Approximate values from a learned model for real and hypothetical materials.

ML-r2SCAN+rVV10 predicts that monoclinic BiAs2P (space group No. 6) has an electronic density of states N(EF) with SO coupling of 0.079 per eV per atom. ML-DFT-r2SCAN predicts that orthorhombic Ge5CuAl6 (space group No. 71) has a compressional wave velocity of 5.34 km s⁻¹. ML-r2SCAN+rVV10 gives monoclinic Ga2Ag2Se3S (space group No. 5) a Debye-averaged speed of sound of 1.97 km s⁻¹. ML-DFT-r2SCAN predicts that orthorhombic Sn2In2Y (space group No. 63) has a ρλ product along the best axis of 12.4 ×10⁻¹⁶ Ω m². ML-r2SCAN+U gives orthorhombic Ni2Be3O5 (space group No. 71) (at T = 300 K) a phonon frequency at which cumulative κ_lat reaches 90% of the total of 307 1/cm. ML-DFT-r2SCAN predicts that tetragonal ZnAg2YRa2 (space group No. 123) has a N(EF) of 0.80 per eV per atom. ML-r2SCAN+rVV10 predicts that I4/mmm SrGa4(103) grown on P-3m1 BaMg2As2(10-11) has a minimum atom–atom distance between film and substrate of 2.59 Å. ML-DFT-r2SCAN predicts that Y3Mg2Ag (space group Cmmm) has an interband part of Im ε(ω) at a photon energy of 2 eV of 14.7. ML-DFT-r2SCAN predicts that La4Ir8P7 (space group P21/m) has a reflectance at 450 nm of 44.1 %. ML-r2SCAN+rVV10 gives P42/mnm RuO2(100) on P63/mmc PdTe(10-10) a minimum atom–atom distance between film and substrate of 2.05 Å. ML-r2SCAN+rVV10 predicts that monoclinic NbTaSe4 (space group No. 6) has an E of 74 GPa. ML-r2SCAN+rVV10 predicts that rhombohedral Bi2PbS4 (space group No. 166) has a mdh* of 0.97 m0. ML-r2SCAN+rVV10 predicts that monoclinic HfGaO2 (space group No. 12) has a cohesive energy of the solid of 6.49 eV atom⁻¹. ML-DD-r2SCANH with spin-orbit coupling predicts that monoclinic MgCaK2O3 (space group No. 15) has an energy by which the lowest direct gap exceeds the band gap with the DD-r2SCANH functional of 0.018 eV. ML-vdW-DF3-opt2 predicts that ZrBi5 (space group Cmcm) has a N(EF) of 0.581 per eV per atom. ML-DFT-r2SCAN predicts that hexagonal Ga3La (space group No. 194) has an interband part of Im ε(ω) at a photon energy of 0.75 eV of 44.4. ML-r2SCAN + SOC predicts that orthorhombic Ba2P2O7 (space group No. 38) has a SOC-corrected r2SCAN band gap of 5.50 eV. ML-r2SCAN+U+rVV10 shifted to the HSE06 gap predicts that Tl2MnBr4 (space group P4) has an optical anisotropy Δn in the long-wavelength limit of 0.044. ML-r2SCAN shifted to the HSE06 gap predicts that Ca2(TeO3)(TeO4) (space group P-1) has a birefringence at 589 nm of 0.140. ML-DFT-r2SCAN predicts that hexagonal ZnLa4Si3O13 (space group No. 173) has a cohesive energy of the solid of 6.60 eV atom⁻¹. ML-DFT-r2SCAN predicts that tetragonal Sn4ZnPt3Ca2 (space group No. 115) has a −ε1/ε2 at 633 nm of 0.45. ML-DFT-r2SCAN gives tetragonal Nb6MnLa (space group No. 123) a perceptual lightness L* of 82.4. ML-r2SCAN + SOC predicts that C3H6IN3S2 (space group C2/c) has a SOC-corrected r2SCAN band gap of 2.72 eV. ML-DFT-HSE06 gives tetragonal In2Se2Te (space group No. 109) a refractive index (RI) of 2.38. ML-DFT-r2SCAN gives tetragonal Ir2Sc5Te (space group No. 140) a N(EF) of 0.82 per eV per atom. ML-DFT-r2SCAN gives La2NbGaSi8 (space group P63/m) a magnetization M of 0.000 μB/atom. ML-DFT-r2SCAN gives LaIn3Al8 (space group P3m1) an interband part of Im ε(ω) at a photon energy of 3 eV of 11.4. ML-r2SCAN+U+rVV10 gives monoclinic Zr7CuBr16Cl8 (space group No. 8) a predicted E_gap with SO coupling of 0.71 eV. ML-r2SCAN+U predicts that tetragonal BiLa2O3 (space group No. 134) has a Debye characteristic temperature from the first moment of the phonon spectrum of 436 K. ML-r2SCAN+rVV10 predicts that Im-3m V(100) on Fm-3m NdTe(100) has a minimum atom–atom distance between film and substrate of 2.73 Å. ML-DFT-r2SCAN gives Bi2ZrO5 (space group Cmc21) (at 300 K) a lattice thermal diffusivity of 0.67 mm²/s. ML-r2SCAN+U predicts that rhombohedral Ni3MgO7 (space group No. 148) has a highest LO frequency of the IR-active modes of 735 1/cm.